Estimates for ideal, clean interfaces

At the ML-r2SCAN+rVV10 level, Pnnm Ti2Se(010)/P6_3/mmc Os(10-11) shows a work of separation of 4.62 J/m².

At the ML-r2SCAN+rVV10 level, the Rh(001)/Y2SiO5(001) interface (remark: this method failed a lab check: a work of adhesion's change between two substrates) shows a work of separation of 1.3 J/m².